A fitted model's guesses for possibly hypothetical materials

[ML-r²SCAN] Li4Ga20Co3Ni3 in #38: Drude plasma energy ħΩ_p = 3.5 eV
[ML-r²SCAN] Mg6ZnRhAu3 in #99: Drude plasma energy ħΩ_p = 6.2 eV
[ML-r²SCAN] Gd5Sc7Ge7Ru9Rh7 in #164: Drude plasma energy ħΩ_p = 2.5 eV
[ML-r2SCAN, from the Fermi surface] Ta2ZnAl3 in #166: average Drude plasma frequency = 3.3 eV